Estimates from a network trained on simulations for materials that may not exist (not calculations):

Ba6SrGe(BO3)6 in R-3 by ML-r2SCAN → bulk modulus 77 GPa